## triclinic Nb14Se5 in P-1, No. 2
ML-r²SCAN results
remark: without LO-TO splitting
maximum zone-center phonon frequency (no LO-TO splitting): 284 cm⁻¹

## monoclinic Ca2La2Fe12Ni2P9 in Pm, No. 6
ML-r²SCAN results
remark: without LO-TO splitting
maximum zone-center phonon frequency (no LO-TO splitting): 402 cm⁻¹